Properties predicted by machine learning for possibly hypothetical materials (not simulated directly)

- Pmn21 Cu2ZnSiS4(010)/I-4 ZnAl2Se4(100) heterojunction: ML-r2SCAN+rVV10 with HSE06 band edges valence band offset E_v(Cu2ZnSiS4) − E_v(ZnAl2Se4) 1.75 eV
- I4/mmm Sr3Ti2O7(001)/Fdd2 Sr3As4(110) heterojunction: ML-r2SCAN+rVV10 with HSE06 band edges valence band offset E_v(Sr3Ti2O7) − E_v(Sr3As4) -2.09 eV
- P63mc MgTe(10-10)/F-43m GaP(111)A heterojunction, lattice match 3: ML-r2SCAN+rVV10 with HSE06 band edges valence band offset E_v(MgTe) − E_v(GaP) -0.32 eV
- P21/c ZrO2(110)/Pnma BaCu2Se2(001) heterojunction: ML-r2SCAN+rVV10 with HSE06 band edges valence band offset E_v(ZrO2) − E_v(BaCu2Se2) -3.01 eV